Estimates, from a fitted model

# ML-estimated bulk modulus [GPa]; ML-estimated formation enthalpy per atom [eV/atom]; ML-estimated thermal conductivity [W/m·K]
NiPtO3: 203 -0.9 12.6
Fe2SiO5: 162 -2.2 7.5
Y(AlH4)3: 26.9 -0.14 5.1
Sr3Mo0.97Se0.03NbO8.5: 83 -2.9 1.22
Li2CoF6: 40.7 -2.4 2.77
Mg0.6Ni0.4O: 168 -2.4 13.8
PBr: 9.9 -0.33 2.15
ZrTeAs: 89 -1.0 2.91
Se0.82Te0.18: 16.9 -0.01 1.23
BaBi2Se3S: 33.0 -0.9 0.53
Ba2Ir0.2Fe0.8O4: 85 -2.5 1.86
HoMnAs: 84 -1.0 2.49
NW2: 382 -0.18 28.5
Al13C2: 95 -0.03 39.1
LaTlSn: 53 -0.61 2.41
SrAsSn: 41.2 -0.8 11.1